| compound | method | remark | n-SBH [eV] |
|---|---|---|---|
| Nb4AlC3(0001) deposited on MgSb2O6(101), fit 2 | ML-r2SCAN+rVV10 with HSE06 band edges | this method failed a lab check | -0.09 |
| TaO2(100) deposited on BaH2(100) | ML-r2SCAN+rVV10 with HSE06 band edges | this method failed a lab check | 1.28 |
| PtCoO2(01-12) deposited on GaBO3(10-14) | ML-r2SCAN+rVV10 with HSE06 band edges | this method failed a lab check | 2.35 |
| TiSi(110) deposited on CaI2(0001) | ML-r2SCAN+rVV10 with HSE06 band edges | this method failed a lab check | 1.01 |